Rough figures, taken from calculations and perturbed at random.

Using approximate HSE06, we find that the E_m (3D) for Hf_i diffusion in diamond-cubic elemental silicon (q=+1, unpaired electrons: 3) (remark: If the spin changes on the way, to 1 unpaired electrons, the barrier in r2SCAN could be as low as 2.18 eV; If the spin changes on the way, to 1 unpaired electrons, the barrier in HSE06 could be as low as 2.21 eV) is about 1.85 eV.
System: Cl_i diffusion in cuprite red copper oxide (q=-1) (remark: The lowest form's or the saddle's largest moves, in the smaller cell and then in HSE06, add up to over 0.8 Å, so HSE06's value is less sure); functional: approximate r2SCAN; E_m (3D): about 0.1 eV.
Entry for Sb_i diffusion in rutile tin(IV) oxide (q=+5) (remark: In r2SCAN a form with the displaced host atom further from the guest, or the host further rearranged, lies up to 0.4 eV below the lowest compact form): approximate HSE06 migration barrier along [0 0 1] = about 1.32 eV.
With the approximate HSE06 functional, the association energy (positive = bound) for Al_Ge[-1] + S_Ge[0] -> (Al_Ge-S_Ge)[-1] for a S_Ge-Al_Ge pair in diamond-cubic germanium works out to about 0.58 eV.
Within approximate r²SCAN with HSE06 band edges, the Schottky barrier height for holes for crystalline Tc on amorphous Al2O3 (remark: a learned potential made the glass; doubtful) comes to 3.91 eV.
Property: maximum saddle-point energy of jumps in which the solute moves; system: Ga migration by the vacancy mechanism in ZrN (Fm-3m, rock-salt, on Zr's site, paired with a vacancy of Zr) (remark: The lowest form has the vacancy as far from the guest as the definition allows, so they may repel, and be kept together only by the definition); approximate r2SCAN value: about 0.60 eV.
